These calculated values have been blurred a little, so none is exact

approximate HSE06 gives the N_C defect in cubic diamond (C) a transition level above valence band (0/-1) of 5.39 eV.

approximate HSE06 predicts that La on Zr's site next to Sr on Hf's site in HfZrO4 (Pc) (an ordered alloy) has a transition level above valence band (-1/-3) of 1.44 eV.

approximate HSE06 predicts that a vacancy of Ge next to a vacancy of O in rutile GeO2 (P42/mnm) (remark: v_Ge–v_O(-4) may not be converged; v_Ge–v_O can rearrange into a lower defect; at or just beyond a band edge in HSE06) has a transition level above valence band (-2/-4) of 3.98 eV.

approximate HSE06 gives the N_O defect in theta-Al₂O₃ a transition level above valence band (+2/+1) of 0.31 eV.

approximate HSE06 gives the Ca_Sn defect in tetragonal rutile SnO₂ (remark: the host may rearrange around Ca_Sn(+2)) a transition level above valence band (+2/+1) of -0.03 eV.

approximate HSE06 gives the Va_Si defect in 4H-SiC (remark: v_Si(+1) can rearrange into a lower defect; v_Si can rearrange into a lower defect; at or just beyond a band edge in HSE06) a transition level above valence band (+1/0) of 0.21 eV.

approximate HSE06 gives Ca on La's site next to N on O's site in rhombohedral LaAlO3 (R-3c) (remark: the host may rearrange around Ca_La–N_O(+1)) a transition level above valence band (+1/-1) of 1.63 eV.

approximate HSE06 gives Ge on Zr's site next to Y on Zr's site in monoclinic ZrO2 (P21/c) a transition level above valence band (0/-1) of 0.64 eV.